# Surrogate-model predictions for materials that may not exist (not calculations)

GeN3Ti4 in P63/mmc by ML-r²SCAN+rVV10 -> shear modulus 144 GPa
ordered MgTe0.5S0.5 in R3m by ML-r²SCAN -> shear modulus 16.9 GPa
In-Zn-Ga compound In3ZnGa2 in P4/mmm by ML-r²SCAN -> shear modulus 6.9 GPa
C4OSc8Se4TeZr2 in R-3m by ML-r²SCAN -> shear modulus 88 GPa
AlCrFO4 in C2 by ML-r²SCAN+rVV10 -> shear modulus 35.3 GPa
potassium iron tungsten oxide K2FeW2O8 in P-1 by ML-r²SCAN+U -> shear modulus 22.4 GPa
ruthenium palladium germanide RuPdGe in P-62m by ML-r²SCAN -> shear modulus 63 GPa
Nb-Mo-Ru compound Nb6Mo3Ru in P21/m by ML-r²SCAN -> shear modulus 81 GPa
samarium platinum silicide SmPt2Si2 in I4/mmm by ML-r²SCAN -> shear modulus 59 GPa
AgAs2Sb in F-43m by ML-r²SCAN+rVV10 -> shear modulus 14.0 GPa
IrN2O7 in P1 by ML-r²SCAN -> shear modulus 11.7 GPa
Pr2NCl3 in Ibam by ML-r²SCAN -> shear modulus 18.5 GPa